{"formula": "amorphous tellurium aluminum titanium oxide (Te₀.₆₇Al₀.₂₅Ti₀.₀₈O₁.₈₇₅)", "xc": "ML-r²SCAN", "remark": "a learned potential made the glass", "static dielectric constant": 16.1}
{"formula": "LaScO₃–LaSc₀.₂₅In₀.₇₅O₃ heterointerface, coherently strained to (001)-oriented LaSc₀.₂₅In₀.₇₅O₃", "xc": "an ML model of a dielectric-dependent hybrid with spin–orbit coupling", "remark": "this method failed a lab check", "conduction band discontinuity ΔEc (positive if higher in LaSc₀.₂₅In₀.₇₅O₃) [eV]": -0.55}
{"formula": "triclinic lithium iridium oxide (Li₄IrO₄)", "sg": "No. 2", "xc": "ML-r²SCAN", "electron band mass [m0]": 13.0}
{"formula": "cubic magnesium nickel oxide (Mg₆NiO₈)", "sg": "No. 225", "case": "Li(Mg)", "xc": "an ML model of the study of a defect (r2SCAN, against HSE06's band edges, with one trapped carrier's self-interaction removed)", "remark": "further charges may be stable", "ΔEf of the defect at midgap under optimal growth conditions for its formation [eV]": 1.22}
{"formula": "Zn16W7MoO32", "sg": "Fdd2", "case": "neutral W vacancy, W-rich", "xc": "ML-r2SCAN+U", "energy of formation [eV]": 2.94}
{"formula": "ScGa on Ge(110)", "xc": "ML-r²SCAN", "interfacial energy γ [J/m²]": -0.38}
{"formula": "orthorhombic Hg₃Cu₁₉V₂Ge₃S₂₈", "sg": "No. 65", "xc": "ML-r²SCAN", "ħω_p [eV]": 1.15}
{"formula": "orthorhombic copper gallium sulfide (CuGaS₂)", "sg": "No. 43", "xc": "ML-r2SCAN+rVV10", "effective mass (holes) [m0]": 0.93}